Machine-learning estimates, not calculations

Within ML-predicted r²SCAN+rVV10, K₂PtCl₆(111) [Fm-3m] on CrGeTe₃(0001) [R-3] is found to have a work of separation of 0.3 J m-2.
Within ML-predicted r²SCAN+rVV10, NiSi(011) [Pnma] on ZrGeO₄(112) [I4₁/a] (remark: this method failed a lab check: work of separation) is found to have a work of separation of 1.9 J m-2.
Within ML-predicted r²SCAN+rVV10, Ti₅Te₄(110) [I4/m] on SiO₂(10-10) [P3₂21] (remark: this method failed a lab check: work of separation) is found to have a work of separation of 1.61 J m-2.
Within ML-predicted r²SCAN+rVV10, Na(110) [Im-3m] on Pr₂O₂Te(103) [I4/mmm] (remark: this method failed a lab check: work of separation) is found to have a work of separation of 0.59 J m-2.
Within ML-predicted r²SCAN+rVV10, P213 CoSi(111) on P-3m1 MgCl2(0001) (remark: this method failed a lab check: work of separation) is found to have a work of separation of 0.67 J m-2.
Within ML-predicted r²SCAN+rVV10, Pd(111) on C-ended Ti3AlC(001) (antiperovskite structure) (remark: this method has passed no lab check, and failed one on pairs that react) is found to have a work of separation of 4.03 J m-2.
PtCoO₂(01-12) [R-3m] on RuAl(100) [Pm-3m] was studied in ML-predicted r²SCAN+rVV10, where its work of separation equals 3.27 J m-2.
Within ML-predicted r²SCAN+rVV10, HfSi₂(010) [Cmcm] on AlAs(100) [F-43m] (remark: this method failed a lab check: work of separation) is found to have a work of separation of 2.34 J m-2.